These calculated values have been blurred a little, so none is exact

formula & symmetry & case & method & remark & result \\
\hline
m-HfO$_{2}$ & - & Ba-Y pair (Ba$_{Hf}$–Y$_{Hf}$) & approximate HSE06 & - & complex binding energy for (Ba$_{Hf}$-Y$_{Hf}$) (q = -3) formed from Ba$_{Hf}$ (q = -2) + Y$_{Hf}$ (q = -1) (positive means attraction) -0.23 eV \\
bcc Nb & - & diffusion of the Sn$_{Nb}$-V$_{Nb}$ complex & approximate r2SCAN & - & migration barrier in all three dimensions 0.18 eV \\
monoclinic InGaZnO$_{4}$ & P2/m, No. 10 & vacancy-H pair (V$_{In}$–H$_{i}$), alloy in an ordered configuration & approximate HSE06 & v_In–H_i(+2) can rearrange into a lower defect; the host may rearrange around v_In–H_i(+2); the host may rearrange around v_In–H_i(+1) & (+/2+) charge transition level below the CBM 2.35 eV \\
wurtzite AlN & - & Hf-Li pair (Hf$_{Al}$–Li$_{Al}$) & approximate HSE06 & - & complex binding energy for (Hf$_{Al}$-Li$_{Al}$) (q = 0) formed from Hf$_{Al}$ (q = +1) + Li$_{Al}$ (q = -1) (positive means attraction) 1.01 eV \\
SiC & P63mc & H migration by the interstitial mechanism, 4H, charge -1 & approximate r2SCAN & - & migration barrier within the (0 0 1) plane 2.61 eV \\
α-SnO & P4/nmm, No. 129 & In-vacancy pair (In$_{Sn}$–V$_{Sn}$) & approximate HSE06 & - & (3-/-) charge transition level below the CBM 0.46 eV \\
theta-Al2O3 & C2/m & N on O's site next to a vacancy of Al & approximate HSE06 & N_O–v_Al(-4) may not be converged; N_O–v_Al can rearrange into a lower defect; v_Al(-3) may not be converged & complex binding energy for (N$_{O}$-V$_{Al}$) (q = -4) formed from N$_{O}$ (q = -1) + V$_{Al}$ (q = -3) (positive means attraction) -1.94 eV \\
m-ZrO$_{2}$ & - & Ti-F pair (Ti$_{Zr}$–F$_{i}$) & approximate HSE06 & Ti_Zr–F_i can rearrange into a lower defect; F_i can rearrange into a lower defect & complex binding energy for (Ti$_{Zr}$-F$_{i}$) (q = -1) formed from Ti$_{Zr}$ (q = 0) + F$_{i}$ (q = -1) (positive means attraction) 0.28 eV \\
α-quartz GeO$_{2}$ & - & Br hopping between interstitial positions, singly negative & approximate HSE06 & - & migration barrier height along [0 0 1] 0.03 eV \\
zinc-blende Si$_{0.5}$Ge$_{0.5}$ & - & Sn-O pair (Sn$_{Ge}$–O$_{i}$), alloy in an ordered configuration & approximate HSE06 & Sn_Ge–O_i(0) can rearrange into a lower defect; Sn_Ge(0) can rearrange into a lower defect & complex binding energy for neutral defects (positive means attraction) -0.01 eV \\
wurtzite GaN & P6$_{3}$mc, No. 186 & Mn-Be pair (Mn$_{Ga}$–Be$_{i}$) & approximate HSE06 & - & complex binding energy for (Mn$_{Ga}$-Be$_{i}$) (q = +2) formed from Mn$_{Ga}$ (q = 0) + Be$_{i}$ (q = +2) (positive means attraction) 0.74 eV \\
C54 TiSi$_{2}$ & - & diffusion of the Pd$_{Ti}$-V$_{Ti}$ complex & approximate r2SCAN & - & migration barrier in all three dimensions 3.53 eV \\
Si-I & - & Ga-C pair (Ga$_{Si}$–C$_{i}$) & approximate HSE06 & - & complex binding energy for n-type limit, E$_{F}$ = E$_{c}$ (positive means attraction) 0.21 eV \\
cubic Sc$_{2}$O$_{3}$ & Ia-3, No. 206 & F-Si pair (F$_{O}$–Si$_{Sc}$) & approximate HSE06 & - & complex binding energy for (F$_{O}$-Si$_{Sc}$) (q = -2) formed from F$_{O}$ (q = -1) + Si$_{Sc}$ (q = -1) (positive means attraction) 0.97 eV \\
2H-MoS$_{2}$ & P6$_{3}$/mmc, No. 194 & W-vacancy pair (W$_{Mo}$–V$_{Mo}$) & approximate HSE06 & - & (2-/-) charge transition level above the VBM 1.12 eV \\
rock-salt TiC & - & diffusion of the Si$_{Ti}$-V$_{Ti}$ complex & approximate r2SCAN & The C atoms round a vacancy of Ti can bond to each other in many ways, of which a search meets only some & migration barrier in all three dimensions 5.3 eV \\
cubic diamond (C) & - & Ge-Mg pair (Ge$_{C}$–Mg$_{C}$) & approximate HSE06 & - & complex binding energy for (Ge$_{C}$-Mg$_{C}$) (q = -2) formed from Ge$_{C}$ (q = 0) + Mg$_{C}$ (q = -2) (positive means attraction) -1.48 eV \\
low quartz (SiO$_{2}$) & - & Zr-O pair (Zr$_{Si}$–O$_{i}$) & approximate HSE06 & - & complex binding energy for (Zr$_{Si}$-O$_{i}$) (q = +1) formed from Zr$_{Si}$ (q = 0) + O$_{i}$ (q = +1) (positive means attraction) 1.14 eV \\
2H-WSe$_{2}$ & - & selenium–tungsten divacancy (V$_{Se}$–V$_{W}$) & approximate HSE06 & - & complex binding energy for neutral defects (positive means attraction) 2.25 eV \\
cubic MgO & Fm-3m, No. 225 & N-Ti pair (N$_{O}$–Ti$_{Mg}$) & approximate HSE06 & - & (+/2+) charge transition level below the CBM 5.64 eV \\
zinc-blende InP & F-43m & Be on In's site next to Zn on In's site & approximate HSE06 & - & complex binding energy for (Be$_{In}$-Zn$_{In}$) (q = -2) formed from Be$_{In}$ (q = -1) + Zn$_{In}$ (q = -1) (positive means attraction) -0.34 eV \\
BN & F-43m & Si on B's site next to Si on B's site & approximate HSE06 & - & complex binding energy for (Si$_{B}$-Si$_{B}$) (q = 0) formed from Si$_{B}$ (q = -1) + Si$_{B}$ (q = +1) (positive means attraction) 1.8 eV \\
tetragonal ZrSiO$_{4}$ & I4$_{1}$/amd, No. 141 & P-vacancy pair (P$_{Si}$–V$_{O}$) & approximate HSE06 & - & complex binding energy for (P$_{Si}$-V$_{O}$) (q = +1) formed from P$_{Si}$ (q = +1) + V$_{O}$ (q = 0) (positive means attraction) 0.81 eV \\
bixbyite In$_{2}$O$_{3}$ & Ia-3, No. 206 & Ga-Zn pair (Ga$_{In}$–Zn$_{In}$) & approximate HSE06 & - & (-/0) charge transition level above the VBM 1.18 eV \\